| Formula | Symmetry | System | Theory | Remark | IP [eV] |
|---|---|---|---|---|---|
| Tb3WO6(BO3) | P6_3 | (20-21) face, from the bulk band edges | ML-r2SCAN | 4f levels left out | 7.2 |
| RbH(111) | Fm-3m | from the bulk band edges | ML-HSE06 | - | 3.6 |
| KMg2Sc5S10 | R-3 | (11-23) surface, from the bulk band edges | ML-HSE06 | - | 6.1 |
| Rb2AcUSe4(001) | P2/m | from the bulk band edges | ML-HSE06 | - | 1.8 |